Predictions of a model fitted to DFT for materials that may not exist (not calculations)

According to ML-r²SCAN, rubidium fluorosulfite (space group P2<sub>1</sub>/m, no. 11) (remark: without LO-TO splitting) has a top zone-centre optical mode of 1173 cm⁻¹.